Estimates from a network trained on simulations for real and hypothetical materials (not simulated directly)

Calculations on H₆LiNaO₆Pb (space group P2₁/c) with ML-r2SCAN+SOC yield a valence-band linear Rashba/Dresselhaus spin-splitting coefficient of 0.000 eV Å.
Calculations on B₁₆H₁₂N₂O₅Pb (space group C2/c) with ML-r2SCAN+SOC yield a valence-band linear Rashba/Dresselhaus spin-splitting coefficient of 0.000 eV Å.
With ML-r2SCAN+SOC, we obtain for BeHgTe₂ (space group P3m1) a valence-band linear Rashba/Dresselhaus spin-splitting coefficient of 0.225 eV Å.
With ML-r2SCAN+SOC, we obtain for Cl₄HK₅ (space group I4/mmm) a valence-band linear Rashba/Dresselhaus spin-splitting coefficient of 0.000 eV Å.
Calculations on CuP4Te3Br (space group P-1) with ML-r2SCAN+SOC yield a valence-band linear Rashba/Dresselhaus spin-splitting coefficient of 0.000 eV Å.
With ML-r2SCAN+SOC, we obtain for AgNdS2 (space group R-3m) a valence-band linear Rashba/Dresselhaus spin-splitting coefficient of 0.000 eV Å.
Calculations on K2Rb2TlFeBr6 (space group P-1) with ML-r2SCAN+SOC yield a valence-band linear Rashba/Dresselhaus spin-splitting coefficient of 0.000 eV Å.
Calculations on Na2LiTaNb2O6 (space group P3m1) with ML-r2SCAN+SOC yield a valence-band linear Rashba/Dresselhaus spin-splitting coefficient of 0.067 eV Å.
With ML-r2SCAN+SOC, we obtain for C28H22F4N2Pt (space group P-1) a valence-band linear Rashba/Dresselhaus spin-splitting coefficient of 0.000 eV Å.
Calculations on Br₈NaTl₃ (space group P-3m1) with ML-r2SCAN+SOC yield a valence-band linear Rashba/Dresselhaus spin-splitting coefficient of 0.000 eV Å.
Calculations on Br₄InLa (space group C2/m) with ML-r2SCAN+SOC yield a valence-band linear Rashba/Dresselhaus spin-splitting coefficient of 0.000 eV Å.
Calculations on CdKLiS₂ (space group P3m1) with ML-r2SCAN+SOC yield a valence-band linear Rashba/Dresselhaus spin-splitting coefficient of 0.075 eV Å.
With ML-r2SCAN+SOC, we obtain for C16H17PO2 (space group P-1) a valence-band linear Rashba/Dresselhaus spin-splitting coefficient of 0.000 eV Å.
With ML-r2SCAN+SOC, we obtain for H₄PoY₂ (space group R-3m) a valence-band linear Rashba/Dresselhaus spin-splitting coefficient of 0.000 eV Å.
With ML-r2SCAN+SOC, we obtain for Cu2CdGeOS3 (space group Cm) a valence-band linear Rashba/Dresselhaus spin-splitting coefficient of 0.123 eV Å.
With ML-r2SCAN+SOC, we obtain for AlMg₇SbTe₇ (space group Pmm2) a valence-band linear Rashba/Dresselhaus spin-splitting coefficient of 0.137 eV Å.
With ML-r2SCAN+SOC, we obtain for C₂FLiO₄Sn (space group P2₁/c) a valence-band linear Rashba/Dresselhaus spin-splitting coefficient of 0.000 eV Å.
With ML-r2SCAN+SOC, we obtain for CsGa₃S₅ (space group P2₁/c) a valence-band linear Rashba/Dresselhaus spin-splitting coefficient of 0.000 eV Å.
With ML-r2SCAN+SOC, we obtain for InN₃W (space group Pmc2₁) a valence-band linear Rashba/Dresselhaus spin-splitting coefficient of 0.137 eV Å.
With ML-r2SCAN+SOC, we obtain for C5H9In3FN2O12P3 (space group P-1) a valence-band linear Rashba/Dresselhaus spin-splitting coefficient of 0.000 eV Å.
With ML-r2SCAN+SOC, we obtain for As₁₂Ga₃O₃₈Ta₃ (space group C222₁) a valence-band linear Rashba/Dresselhaus spin-splitting coefficient of 0.071 eV Å.
Calculations on CsNa2P11 (space group I4/mmm) with ML-r2SCAN+SOC yield a valence-band linear Rashba/Dresselhaus spin-splitting coefficient of 0.000 eV Å.
Calculations on AcBiCs₂Te₄ (space group P2/m) with ML-r2SCAN+SOC yield a valence-band linear Rashba/Dresselhaus spin-splitting coefficient of 0.000 eV Å.
Calculations on C₁₂H₁₂Se₂O₂S (space group P-1) with ML-r2SCAN+SOC yield a valence-band linear Rashba/Dresselhaus spin-splitting coefficient of 0.000 eV Å.
Calculations on CaCl₄Tl₂ (space group I4/mmm) with ML-r2SCAN+SOC yield a valence-band linear Rashba/Dresselhaus spin-splitting coefficient of 0.000 eV Å.
Calculations on O₈P₂SrZr (space group C2/m) with ML-r2SCAN+SOC yield a valence-band linear Rashba/Dresselhaus spin-splitting coefficient of 0.000 eV Å.
With ML-r2SCAN+SOC, we obtain for AgF₄Na (space group I4/mcm) a valence-band linear Rashba/Dresselhaus spin-splitting coefficient of 0.000 eV Å.
With ML-r2SCAN+SOC, we obtain for BaGeS₃ (space group Pm) a valence-band linear Rashba/Dresselhaus spin-splitting coefficient of 0.070 eV Å.
With ML-r2SCAN+SOC, we obtain for C₇H₂AsBr₂Cl (space group P2₁/m) a valence-band linear Rashba/Dresselhaus spin-splitting coefficient of 0.000 eV Å.
Calculations on C₁₁H₁₄N₂O₂ (space group C2/c) with ML-r2SCAN+SOC yield a valence-band linear Rashba/Dresselhaus spin-splitting coefficient of 0.000 eV Å.
Calculations on At₂Ba₂HgO₂ (space group C2/m) with ML-r2SCAN+SOC yield a valence-band linear Rashba/Dresselhaus spin-splitting coefficient of 0.000 eV Å.
Calculations on O18H9N5 (space group P-1) with ML-r2SCAN+SOC yield a valence-band linear Rashba/Dresselhaus spin-splitting coefficient of 0.000 eV Å.